# ML estimates for possibly hypothetical materials (not first-principles results)

* Bi1 Ca1 O4 Sc1 (Pnma): ML-r²SCAN maximum IR mode intensity 1253 km/mol
* Nb3 Se6 Y1 (P321): ML-r²SCAN maximum IR mode intensity 322 km/mol